# Learned estimates of DFT results for real and hypothetical materials (not first-principles results)

Crystal; Method; Remark; Work of separation [J/m²]
P-421m BaSe3(100) on a P-3m1 SrMg2Sb2(0001) substrate, fit 2; ML-r2SCAN+rVV10; this method failed a lab check; 0.6
Pnnm Bi2O2S(021) on a Fm-3m Cs2SnCl6(111) substrate; ML-r2SCAN+rVV10; this method failed a lab check; 0.3
Fm-3m Al(111) on a R-3m MgAl2Se4(0001) substrate; ML-r2SCAN+rVV10; this method failed a lab check; 0.3
Pmn21 Cu2MgSiS4(010) on a P-3m1 MgCl2(0001) substrate; ML-r2SCAN+rVV10; this method failed a lab check; 0.2
Fm-3m NdN(100) on P-43m Cu3NbS4(110); ML-r2SCAN+rVV10; this method failed a lab check; 1.1
Cmce BaSiN2(010) on a Fd-3m YPt2(110) substrate; ML-r2SCAN+rVV10; this method failed a lab check; 1.5
I4/mcm Mo5Ge3(101) on a R-3 Te4O9(0001) substrate; ML-r2SCAN+rVV10; this method failed a lab check; 1.8
Ia-3d Y3Al5O12(110) on a Fd-3m Ge(100) substrate, fit 2; ML-r2SCAN+rVV10; this method failed a lab check; 1.4